Calculated results with some random noise added

compound & space group & system & method & remark & result \\
\hline
α-aluminum(III) oxide & R$\bar{3}$c & Ga$_\text{Al}$-La$_\text{Al}$ & approximate HSE06 & - & transition level above valence band (+2/+1) 0.35 eV \\
4H-carborundum & P6$_{3}$mc & Sc$_\text{Si}$-H$_\text{i}$ & approximate HSE06 & at or just beyond a band edge in HSE06 & transition level above valence band (+1/0) 0.1 eV \\
wurtzite aluminium nitride & - & Mn$_\text{i}$ diffusion, 1+ charge state & approximate HSE06 & The lowest form's or the saddle's largest moves, in the smaller cell and then in HSE06, add up to over 0.8 Å, so HSE06's value is less sure; At the highest saddle the closed shell isn't the lowest electronic state; If the spin changes on the way, to 4 unpaired electrons, the barrier in r2SCAN could be as low as 0.92 eV; If the spin changes on the way, to 4 unpaired electrons, the barrier in HSE06 could be as low as 0.72 eV; If the spin changes on the way, to 2 unpaired electrons, the barrier in r2SCAN in the smaller cell could be as low as 1.69 eV & migration barrier (within the (0 0 1) plane) 3.1 eV \\
monoclinic zirconium(IV) oxide & P2$_{1}$/c & Nb$_\text{Zr}$-Si$_\text{Zr}$ & approximate HSE06 & - & binding energy (positive if they attract) (Nb_Zr(+1) + Si_Zr(+1) → Nb_Zr–Si_Zr(+2)) -0.04 eV \\
monoclinic hafnium(IV) oxide & - & K$_\text{i}$ diffusion, 1+ charge state & approximate HSE06 & - & migration barrier (along [0 1 0]) 2.28 eV \\
hafnium zirconate (HfZrO$_{4}$) & Pc & La$_\text{Hf}$-La$_\text{Zr}$, an ordered alloy & approximate HSE06 & - & binding energy (positive if they attract) (La_Hf(0) + La_Zr(0) → La_Hf–La_Zr(0)) 0.95 eV \\
rhombohedral lanthanum aluminium oxide & - & K$_\text{i}$ diffusion, 1+ charge state & approximate HSE06 & - & migration barrier (in all three dimensions) 1.48 eV \\
bixbyite diindium trioxide & - & F$_\text{O}$-N$_\text{O}$ & approximate HSE06 & - & binding energy (positive if they attract) (F_O(+1) + N_O(0) → F_O–N_O(+1)) -0.07 eV \\